# ML estimates for known or invented materials (not calculations)

[ML-r2SCAN+rVV10 with HSE06 band edges] P63/mmc Ti3SiC2(0001) on I4/mmm Pr2O2Te(103) (remark: this method failed a lab check; 4f levels left out): electron barrier = 0.25 eV
[ML-r²SCAN] Sc₂(SnN₂)₃ (011̄2) [R3̄c, No. 167]: ionization energy = 4.94 eV
[ML-RPBE] Ta4O5 [P42/nmc], (201) surface: adsorption energy of N by RPBE = -2.59 eV
[ML-r2SCAN+rVV10 with HSE06 band edges] Pm3̄m TlCl(110)/Fm3̄m PbF₂(111) heterojunction: valence offset (film less substrate) = 1.56 eV
[ML-r2SCAN with HSE06 band edges] AlGaN₂(0001)/PtSn interface (remark: this method failed a lab check): electron barrier = 1.86 eV
[ML-r2SCAN+rVV10 with HSE06 band edges] Ta₆O₁₃(TeO₃)₂ [P6₃/m, No. 176], W substituting for Ta, in the growth environment that most promotes this defect (remark: further charges may be stable): formation energy with Fermi level in mid gap = 0.33 eV
[ML-r2SCAN with HSE06 band edges] ScZnPS [R3m, No. 160], Zr substituting for Sc, in the growth environment that most promotes this defect (remark: further charges may be stable): formation energy with Fermi level in mid gap = 0.48 eV
[ML-r²SCAN] ScNi2Ga on GaAs(001): interface energy = 0.20 J/m²
[ML-r²SCAN] HfSi/amorphous SiO₂ interface (remark: a learned potential made the glass): unrelaxed work of separation = 1.39 J/m²
[ML-r2SCAN+rVV10] silver tantalum niobium telluride Ag₂TaNbTe₅ [C2/m, No. 12]: formation energy = -0.28 eV/atom
[ML-r2SCAN+rVV10] a-Sb₃₃Te₆₀Se₇ (remark: a learned potential made the glass): density = 5.82 g/cm³
[an ML model of a dielectric-dependent hybrid+SOC] BaHfₓTi₁₋ₓO₃ (x = 0.75)/KTaₓSb₁₋ₓO₃ (x = 0.5) heterojunction, coherently strained to (001)-oriented CaZrO₃ (remark: this method failed a lab check): hole barrier from the first layer into the second = 0.27 eV
[ML-r2SCAN+rVV10 with HSE06 band edges] I4/mcm Ta5Si3(110) on F-43m ZnSe(100) (remark: this method failed a lab check): electron barrier = 1.15 eV
[ML-r²SCAN] a-Si₀.₅₅B₀.₄₅O₀.₅₄₆N₀.₈₁₉ (remark: a learned potential made the glass): static dielectric constant = 5.63
[ML-r²SCAN] intermetallic Ti₃W₂Re₃ [Immm, No. 71]: bulk modulus = 261 GPa
[ML-r²SCAN] Pr₇BiO₈I₈ (001) [P4mm, No. 99]: surface energy = 0.04 J/m2
[ML-HSE06] Sc6Al2CO [P-31m]: estimated band gap = 0.00 eV
[ML-r²SCAN] intermetallic SrPtPb₄ [I4/mcm, No. 140]: formation energy = -0.38 eV/atom
[ML-r²SCAN] manganese carbide MnC₆ [R3̄m, No. 166]: phonon-limited resistivity at 300 K = 25.7 μΩ cm
[ML-r²SCAN] Al₃Ge₂F₁₇ [R3m, No. 160]: bulk modulus = 45.5 GPa
[ML-r²SCAN] sodium scandium titanium sulfide Na₂ScTiS₄ [P2/m, No. 10], paired Na-on-Ti and Ti-on-Na antisites, charge: 0: energy to exchange two nearby atoms = 0.82 eV
[ML-r2SCAN+rVV10] TiAg₂Cl₆ in bilayer form (remark: this method failed a lab check): work of separation = 0.237 J/m²
[ML-r²SCAN] AlRu2O6 [P-31m], (10-11) surface: surface energy = 1.32 J/m2
[ML-r²SCAN] sodium lead sulfide Na₂Pb₃S₄ [C2/m, No. 12], (100) surface, from the bulk band edges: ionization energy = 4.35 eV